{"compound": "RbGeO2N5", "space_group": "Cc", "method": "ML-DFT (r2SCAN)", "remark": "without LO-TO splitting", "highest zone-center phonon [cm-1]": 1722}
{"compound": "ZnMgSi2As4", "space_group": "I-4", "method": "ML-HSEsol", "electronic permittivity": 9.5}
{"compound": "Sn3TeO8", "space_group": "Cm", "method": "ML-DFT (r2SCAN)", "bulk modulus [GPa]": 106}
{"compound": "Ga8Mn3Sc2Ca3Ge5", "space_group": "I-4m2", "method": "ML-DFT (r2SCAN)", "shear modulus [GPa]": 46.1}
{"compound": "Ga3In4LiSe11", "space_group": "P2/m", "method": "ML-DFT (r2SCAN)", "estimated band gap [eV]": 1.09}
{"compound": "amorphous Cr69Ta25Y6 oxynitride with 19% N", "method": "ML-DFT (r2SCAN)", "remark": "a learned potential made the glass", "formation energy [eV/atom]": -2.29}
{"compound": "amorphous SiO2/HfO2 interface modified by an oxide layer of 50 at.% Ac and 50 at.% V on a cation basis", "method": "ML-DFT (r2SCAN)", "remark": "a learned potential made the glass; this method failed a lab check; the HfO2 is largely crystalline", "threshold shift [V]": -0.407}
{"compound": "In2Sr3P4", "space_group": "C2/c", "method": "ML-r²SCAN+rVV10", "bulk modulus [GPa]": 49.0}
{"compound": "MoNpCl6", "space_group": "C2/m", "method": "ML-r²SCAN+rVV10", "hole mass [m_e]": 7.0}
{"compound": "Pd2Th2Ge", "space_group": "P4/mbm", "system": "(100)-oriented surface", "method": "ML-RPBE", "adsorption energy of N by RPBE [eV]": -1.67}
{"compound": "amorphous MgO-SiO2-TiO2 (molar ratio 70:25:5)", "method": "ML-DFT (r2SCAN)", "remark": "a learned potential made the glass", "formation energy [eV/atom]": -2.92}
{"compound": "monolayer SnSe2 on Ti3C2Cl2", "method": "ML-r²SCAN+rVV10", "unrelaxed work of separation [J/m²]": 0.23}
{"compound": "Mg2Sb2O7", "space_group": "P2_1/c", "system": "(110)-oriented surface, from the bulk band edges", "method": "ML-hybrid DFT (HSE06)", "ionization potential [eV]": 8.42}
{"compound": "PdCaP2O7", "space_group": "Imma", "system": "arsenic replacing oxygen (As_O)", "method": "ML-hybrid DFT (HSE06)", "remark": "further charges may be stable", "transition level above valence band (+1/0) [eV]": 0.61}
{"compound": "Pd5SnGa", "space_group": "P4/mmm", "method": "ML-DFT (r2SCAN)", "plasma frequency [eV]": 5.22}
{"compound": "Mo2PuO8", "space_group": "P-3m1", "method": "ML-DFT (r2SCAN)", "electronic permittivity by r2SCAN": 3.93}
{"compound": "Ga3Zr4Ge", "space_group": "Pmma", "method": "ML-DFT (r2SCAN)", "plasma frequency [eV]": 3.15}
{"compound": "Zn15Ge16RuO48", "space_group": "P1", "system": "(001) surface", "method": "ML-DFT (r2SCAN)", "surface energy [J/m2]": 0.86}
{"compound": "CaSnO3/SrTiO3 on NdScO3(001)", "method": "an ML model of a dielectric-dependent hybrid + spin-orbit coupling", "remark": "this method failed a lab check", "electron barrier from the first layer into the second [eV]": -0.29}
{"compound": "Ga5Te3", "space_group": "Cmcm", "system": "(010)-oriented surface", "method": "ML-r²SCAN+rVV10", "work function [eV]": 4.56}
{"compound": "HfB2 on GaAs(110)", "method": "ML-DFT (r2SCAN)", "interface energy [J/m²]": 1.78}
{"compound": "SrWO4", "space_group": "P21/c", "method": "ML-DFT (r2SCAN)", "electronic permittivity": 3.68}
{"compound": "Sr2GeSnAs4", "space_group": "I-4", "method": "ML-DFT (r2SCAN)", "electronic permittivity by r2SCAN": 10.7}
{"compound": "Eu3MgTl4Se10", "space_group": "P63mc", "method": "ML-hybrid DFT (HSE06)", "estimated band gap [eV]": 0.00}